Q: What does ML-r²SCAN+rVV10 give for glassy (TiO₂)₀.₄₃₇(MgO)₀.₃₃₉(Lu₂O₃)₀.₀₉₃(SiO₂)₀.₁₃₁ (remark: a learned potential made the glass)?
A: The density is 4.6 g cm⁻³.

Task: estimate the ML-r2SCAN result for melt-quenched amorphous Zr₇₅Ti₁₆B₉ (remark: a learned potential made the glass).
Answer: density 6.1 g cm⁻³

Q: What does ML-r²SCAN+rVV10 give for glassy Hf₅Si₂₃Te₅₀S₂₂ (remark: a learned potential made the glass)?
A: The density is 4.1 g cm⁻³.

Q: What does ML-r²SCAN+rVV10 give for glassy (Ta₂O₅)₀.₄₂₉(TiO₂)₀.₄₂₉(SrO)₀.₁₄₃ (remark: a learned potential made the glass)?
A: The density is 6.5 g cm⁻³.